Surrogate-model predictions

1. Cu(110) on ZrSe3(001): ML-predicted r2SCAN+rVV10 (remark: this method failed a lab check: work of separation) work of separation 1.33 J/m²
2. Ta4N5(100) on TaAs(101): ML-predicted r2SCAN+rVV10 work of separation 2.4 J/m²
3. PdTe(10-11) on CaSO4(100): ML-predicted r2SCAN+rVV10 (remark: this method failed a lab check: work of separation) work of separation 0.29 J/m²
4. Fe(110) on Cu2ZnGeTe4(100): ML-predicted r2SCAN+rVV10 (remark: this method failed a lab check: work of separation) work of separation 1.96 J/m²
5. Ti5Te4(100) on PbS(110): ML-predicted r2SCAN+rVV10 (remark: this method failed a lab check: work of separation) work of separation 0.41 J/m²
6. Ca3PN(110) on LaBr3(11-20): ML-predicted r2SCAN+rVV10 work of separation 0.61 J/m²
7. Pm-3m NbIr3(100) on Pnma CaZrO3(010): ML-predicted r2SCAN+rVV10 (remark: this method failed a lab check: work of separation) work of separation 2.87 J/m²
8. PtO2(100) on Sr2PdO3(001): ML-predicted r2SCAN+rVV10 work of separation 1.19 J/m²
9. P4/mmm CuAu(110) on P-3m1 Zr5Te6(10-10): ML-predicted r2SCAN+rVV10 work of separation 1.65 J/m²
10. Mg(10-10) on TiH2(101): ML-predicted r2SCAN+rVV10 work of separation 1.66 J/m²
11. rutile-structured SiO2(110)/Ag(111) interface: ML-predicted r2SCAN+rVV10 (remark: this method failed a lab check: a work of adhesion's change between two substrates) work of separation 0.74 J/m²
12. Bi2Ru2O7(111) on Li(110): ML-predicted r2SCAN+rVV10 work of separation 3.22 J/m²
13. Nb3Te(111) on Bi2GeTe4(0001): ML-predicted r2SCAN+rVV10 (remark: this method failed a lab check: work of separation) work of separation 2.2 J/m²
14. Th(100) on LiTl(100): ML-predicted r2SCAN+rVV10 work of separation 2.24 J/m²
15. Be(10-11) on BaGeF6(11-20): ML-predicted r2SCAN+rVV10 (remark: this method failed a lab check: work of separation) work of separation 0.71 J/m²
16. PrPt2(110) on cubic ZnS(110): ML-predicted r2SCAN+rVV10 (remark: this method failed a lab check: work of separation) work of separation 1.56 J/m²